Please note that all values here are machine-learned estimates of the indicated method's results, not actual calculations or measurements. Some random noise has been added.

According to surrogate r2SCAN+rVV10, the work of separation (relaxed separated slabs minus the joined interface, per unit area, with the impurity on its preferred side) for W-ended CuAl2-type W2B(001) coated with Pd(001), with 1.6e14 atoms/cm² of C at the boundary (remark: this method has passed no lab check, and failed one on pairs that react) equals 5.40 J/m².
The value we adopt for the surrogate r2SCAN interfacial work of separation of a film of Cu(111) on fluorite-type SrF2(110) with Cl at a dose of 2.1e14 cm^-2 at the interface (remark: not checked against measurements) is about 0.21 J/m2.
In this work, the relaxed work of separation for Rh(111) on β-YF3-type YF3(010) with a sheet density of 9.0e14 Al atoms per cm² trapped beneath the film (remark: this method failed a lab check: a work of adhesion's change between two substrates) at the surrogate r2SCAN+rVV10 level is about 0.2 J/m².
Q: What is the surrogate r2SCAN+rVV10 relaxed work of adhesion for Sb(0001) in contact with ilmenite-type MgTiO3(10-14) across an interface containing an amount of Cl equivalent to 1.10 ML (remark: this method failed a lab check: a work of adhesion's change between two substrates)? A: 0.4 J/m2.
For the film-substrate work of separation (including relaxation, with the impurity remaining on the surface where it is more stable) for the interface between Mo(110) and Ti-ended PbTiO3(100) (tetragonal perovskite structure) containing Cl impurities at 6.1e14 cm⁻² (remark: this method failed a lab check: a work of adhesion's change between two substrates), the surrogate r2SCAN+rVV10 value is 0.6 J/m².
The value we adopt for the surrogate r2SCAN+rVV10 work of separation of the Pt(001)/PtCoO2(11-20) (delafossite structure) junction incorporating an amount of Cl equivalent to 1 ML (remark: this method has passed no lab check, and failed one on pairs that react) is 2.0 J/m².
System: the Ag(111)/Zr-ended aluminium diboride-type ZrB2(0001) stack with N impurities at 6.6e14 cm⁻² between the layers (remark: not checked against measurements); functional: surrogate r2SCAN; relaxed work of separation (cost per unit area of detaching the film, with the impurity on the more favourable face): 1.3 J/m2.
The table lists the surrogate r2SCAN relaxed interfacial work of separation for a layer of Ir(111) on a substrate of V-ended VB2(0001) (aluminium diboride structure) with 0.78 ML of Cl sandwiched between them (remark: not checked against measurements) as 0.1 J/m².
Result for AgMg(110)/ilmenite-type ZnTiO3(0001) with N at 6.8 atoms per nm² between film and substrate (remark: not checked against measurements), surrogate r2SCAN level, relaxed work of separation (cost per unit area of detaching the film, with the impurity on the more favourable face): 0.87 J/m².
Result for an overlayer of Au(001) on B-ended aluminium diboride-type NbB2(0001) with 6.0 B atoms per square nanometre at the buried interface (remark: this method has passed no lab check, and failed one on pairs that react), surrogate r2SCAN+rVV10 level, relaxed interfacial work of separation: about 2.3 J/m².
Note that the surrogate r2SCAN separation energy per unit area (after relaxation, impurity kept on the side that minimizes the energy) for the Mo(110)-on-matlockite-type LaOCl(001) interface carrying S impurities at 8.3e14 cm⁻² (remark: not checked against measurements) is 0.15 J/m².
Estimated interfacial work of separation for Sn(100) on rhombohedral trifluoride-type AlF3(01-12) with Ti at 1/3 monolayer coverage trapped beneath the film (remark: not checked against measurements) (surrogate r2SCAN): about 0.61 J/m2.
The surrogate r2SCAN work of separation after relaxation for the Ni(111)/Hf-ended orthorhombic perovskite-type SrHfO3(101) interface after the addition of F at 0.39 monolayer coverage (remark: not checked against measurements) is 1.21 J/m².
The predicted relaxed interfacial work of separation for Mo(110) in contact with LaScO3(010) (orthorhombic perovskite structure) across an interface containing 1.1e15 atoms/cm² of F (remark: this method failed a lab check: a work of adhesion's change between two substrates), using surrogate r2SCAN+rVV10, is about 2.07 J/m².
Note on Pb(111) bonded to Ta-ended 211 MAX-type Ta2AlC(0001) with an amount of C equivalent to 0.43 ML in between (remark: not checked against measurements): relaxed work of separation (impurity left on the energetically preferred surface) with surrogate r2SCAN is 1.50 J/m².
Surrogate r2SCAN | an overlayer of Nb(110) on HfSiO4(101) (zircon structure) with an amount of B equivalent to 0.95 ML at the buried interface (remark: not checked against measurements) | relaxed interfacial work of separation | 0.81 J/m²
